At the ML-r2SCAN level, MoAl6P2Se6O5 (Cm) shows a static dielectric constant of 9. According to ML-r2SCAN, Li4Al3Si3O12Br (P-43n) has a static dielectric constant of 5.0. At the ML-PBE0 level, Sr3Al2O6 (tristrontium aluminate) (I4/mmm) shows a static dielectric constant of 12. According to ML-r2SCAN, SrGeP2O8 (P-1) has a static dielectric constant of 9. According to ML-r2SCAN and r2SCAN+rVV10, BaSr5Sn2Se5S3 (Cmcm) has a static dielectric constant of 19. According to ML-r2SCAN and PBEsol+U, BaNi2S3 (Cmcm) has a static dielectric constant of 18. At the ML-r2SCAN and HSE06 level, RhFeIn2F12 (P-1) shows a static dielectric constant of 6.0. According to ML-r2SCANh, BeAg2GeSe4 (I-4) has a static dielectric constant of 10. At the ML-r2SCAN+U and HSE06 level, NaFe(PO4)F (Pbcn) shows a static dielectric constant of 10. According to ML-HSE06, LiFrCO3 (P21/c) has a static dielectric constant of 7. According to ML-r2SCAN, BiRb3Te3 (P622) has a static dielectric constant of 9. According to ML-r2SCAN, AuGaBaSO3 (Pmm2) has a static dielectric constant of 10. According to ML-r2SCAN and HSE06, SrVO3F (Pm) has a static dielectric constant of 17. According to ML-PBEsol+U, Sr2H3Cl (P-3m1) has a static dielectric constant of 12. At the ML-r2SCAN level, CaS3 (calcium trisulfide) (Aea2) shows a static dielectric constant of 11. According to ML-r2SCAN, HgK2Cs3F9 (P-3m1) has a static dielectric constant of 9.